compound & space group & system & functional & result \\
\hline
RhIn on a Ge(110) substrate & - & - & ML-r²SCAN & interface energy E_int 0.52 J/m^2 \\
RbAgO & I4/mmm & - & ML-r²SCAN & low-frequency dielectric constant 6.07 \\
CuAuTa₂Se₅ & P3m1 & - & ML-r²SCAN+rVV10 & compression modulus 67 GPa \\
SrMgO2 & R-3m & (10-17) surface & ML-r²SCAN+rVV10 & valence band maximum below the vacuum level 3.65 eV \\